Rough figures, taken from calculations and perturbed at random

| Compound | Symmetry | System | Method | Remark | Result |
|---|---|---|---|---|---|
| 4H-silicon carbide | - | vanadium-for-Si substitution paired with a Cl-for-C substitution | approximate HSE | - | binding energy (positive if they attract) (Cl_C(+3) + vanadium_Si(0) → Cl_C–vanadium_Si(+3)) 1.13 eV |
| monoclinic hafnium oxide | - | Li-Sr pair (Li_i–Sr_Hf) | approximate HSE | the host may rearrange around Sr_Hf–Li_i(+2); a lower state of Sr_Hf–Li_i(+2) may be missing; the host may rearrange around Sr_Hf(+2) | binding energy (positive if they attract) (Fermi level at the host's own trapped hole's level) -0.56 eV |
| HfSiO4 | I41/amd | Si on Hf's site next to Ti on Hf's site | approximate HSE | - | binding energy (positive if they attract) (Si_Hf(0) + Ti_Hf(0) → Si_Hf–Ti_Hf(0)) -0.2 eV |
| germanium | - | P-In pair (P_Ge–In_Ge) | approximate HSE | - | binding energy (positive if they attract) (between neutral defects) 1.4 eV |
| monoclinic HZO | #7 | Ta-Al pair (Ta_Hf–Al_Hf), atomically ordered alloy | approximate HSE | - | binding energy (positive if they attract) (Al_Hf(-1) + Ta_Hf(-1) → Al_Hf–Ta_Hf(-2)) 0.2 eV |
| β-gallium oxide | #12 | Si-N pair (Si_Ga–N_O) | approximate HSE | - | binding energy (positive if they attract) (between neutral defects) 2.07 eV |
| diamond cubic Si | Fd-3m | Bi on Si's site next to Pt on Si's site | approximate HSE | - | binding energy (positive if they attract) (Bi_Si(+1) + Pt_Si(0) → Bi_Si–Pt_Si(+1)) 0.01 eV |
| beta-Si3N4 | P63/m | vacancy of N next to a vacancy of Si | approximate HSE | v_Si can rearrange into a lower defect | binding energy (positive if they attract) (between neutral defects) 5.3 eV |
| wurtzite ZnO | P63mc | Na on Zn's site next to interstitial Li | approximate HSE | a level of Na_Zn may be missing | binding energy (positive if they attract) (Fermi level at the conduction band's bottom) 0.77 eV |
| bixbyite indium oxide | - | Zn-Hf pair (Zn_In–Hf_In) | approximate HSE | - | binding energy (positive if they attract) (between neutral defects) 2.55 eV |